Neither calculated nor measured, every value below is a machine-learned model's estimate of what the named method would find. Some random noise has been added.

Property: relaxed separation work; system: SnO2(101) (rutile type) coated with Ag(001), with 3.7 atoms of sulfur per square nanometre at the boundary (remark: this method failed a lab check: a work of adhesion's change between two substrates); ML-estimated r2SCAN+rVV10 value: 0.94 J/m².
The predicted total cluster binding energy for a vacancy with one Bi and three Te on neighbouring lattice sites in Si (silicon) (remark: all defects neutral), using ML-estimated HSE06, is about 10.03 eV.
In this work, the work of separation after relaxation for a film of Ru(0001) on HfO2(001) (baddeleyite structure) with magnesium at 12.6 atoms per nm² at the interface (remark: this method failed a lab check: a work of adhesion's change between two substrates) at the ML-estimated r2SCAN+rVV10 level is 1.64 J/m².
If you need the impurity-modified work of separation for Al-terminated LiAlO2(101) (γ-LiAlO2 type) coated with Co(0001), with hydrogen at a coverage of 0.62 ML at the boundary (remark: not checked against measurements), ML-estimated r²SCAN gives 0.3 J/m².
The ML-estimated r²SCAN number for the solute segregation energy (energy with the dopant at its preferred interface site less that with it in the semiconductor) of zinc on the Si sublattice at the Si(001) face beneath a layer of ScP (remark: an idealized interface) is about -2.1 eV.
Next is YF3(001) (β-YF3 type) coated with W(110), with 4.6 chromium atoms per square nanometre at the boundary (remark: not checked against measurements), where ML-estimated r²SCAN puts the relaxed separation work (lower of the values for leaving the impurity on the film or on the substrate) at 1.13 J/m².
For the overall binding energy for the vacancy-centred Mg2N2V cluster in diamond-cubic Ge (Fd-3m) (remark: all defects neutral), the ML-estimated HSE06 value is 4.70 eV.
Modelling O-site As next to interstitial Ti in bixbyite In₂O₃ (Ia-3, No. 206) with ML-estimated HSE06, one finds that the pair binding energy (neutral defects, positive = bound) is 2.3 eV.
The ML-estimated r²SCAN value of the relaxed film-substrate work of separation for AlPO4(10-12) (berlinite type) covered first with 9.6e14 boron atoms per square centimetre and then with Pb(111) (remark: not checked against measurements) is 0.0 J/m².
For an interface holding a sheet density of 8.5e14 sulfur atoms per cm² between Pd(001) and MoO2(100) (tugarinovite type) (remark: not checked against measurements), we find the ML-estimated r²SCAN relaxed separation work (lower of the values for leaving the impurity on the film or on the substrate) to be 0.7 J/m².
For the binding energy (positive if they attract) (between neutral defects) for an Al–W defect pair (Al_i–W_Cu) in cuprous oxide (Cu2O) (#224), the ML-estimated HSE06 value is about 2.20 eV.
The ML-estimated HSE06 functional places the pair binding energy (neutral pair from neutral constituents, positive if bound) for interstitial Ru next to interstitial Ti in C (Fd-3m) at 4.4 eV.
When a vacancy with three Te on neighbouring lattice sites in diamond-cubic Ge (Fd-3m) with an extra ruthenium atom between lattice sites attached (remark: all defects neutral) is treated with ML-estimated HSE06, the interstitial-to-cluster binding energy is 1.6 eV.
In ML-estimated HSE06, the E_bind (neutral defects, positive if bound) associated with the (Au_Si + B_i) complex in zinc-blende Si0.5Ge0.5 (modeled as an ordered alloy) is 1.74 eV.
ML-estimated r²SCAN puts the segregation energy per dopant atom for an interstitial hydrogen atom at the interface of Au on Si(110) (remark: an idealized interface) at -0.7 eV.
[ML-estimated r2SCAN+rVV10] The interfacial work of separation for Fe(110) on Ni2B(101) (CuAl2 type) with zirconium at 13.4 atoms per nm² trapped beneath the film (remark: this method has passed no lab check, and failed one on pairs that react) is 4.5 J/m².
At the ML-estimated r²SCAN level, the dopant segregation energy for the Ti/Si(110) heterointerface hosting substitutional carbon (remark: an idealized interface) is -3.0 eV.
In this work, the complex binding energy (positive = bound) for neutral defects for a vanadium interstitial paired with a Sc vacancy in C-type Sc2O3 at the ML-estimated HSE06 level is about 10.2 eV.
